All results below come from a machine-learned surrogate that estimates what the named method would give; none is a calculation or measurement. Some random noise has been added.

ML-r2SCAN interface segregation energy (lowest-energy interface site minus semiconductor bulk site) for zinc at an interstitial site at an interface site in the YCu2/Si (111) stack (remark: an idealized interface): about -2.9 eV.
Checked the ML-r2SCAN best-site segregation energy for the niobium interstitial at an interface site in the TiN/Ge (110) stack (remark: an idealized interface) and got -3.19 eV.
The ML-r2SCAN data give the segregation energy (negative when the best interface site is more stable than a site inside the semiconductor) for an extra manganese atom between lattice sites at the Ru2Si (Co2Si type)/Ge (110) interface (remark: an idealized interface) as -2.7 eV.
ML-r2SCAN puts the segregation energy (final minus initial energy as the dopant leaves the semiconductor interior for the best interface site) for substitutional zinc on the Ge site at an interface site in the Ti2Pd/Ge (111) stack (remark: an idealized interface) at -1.2 eV.
In this work, the segregation energy (final minus initial energy as the dopant leaves the semiconductor interior for the best interface site) for substitutional nitrogen placed at the ScNi2Ga-on-Si (110) interface (remark: an idealized interface) at the ML-r2SCAN level is -2.74 eV.
For reference, the ML-r2SCAN segregation energy (dopant energy at the best interface site minus that inside the semiconductor) for an extra palladium atom between lattice sites in the interfacial region of ScNi2Ga/Si (111) (remark: an idealized interface) is -2.24 eV.
Checked the ML-r2SCAN best-site segregation energy for the Gd5Si3 (relaxed from COD 1533596)/Ge (111) interface with an interstitial ruthenium atom (remark: an idealized interface) and got -3.9 eV.
